Machine-learning estimates, not calculations

compound; functional; work of separation [J/m²]
orthorhombic Y3Ge4 (001)/hexagonal NbN (10-11) interface; ML-estimated r2SCAN+rVV10; 3.1
cubic HoHg (111)/hexagonal AlTi4N3 (0001) interface; ML-estimated r2SCAN+rVV10; 3.14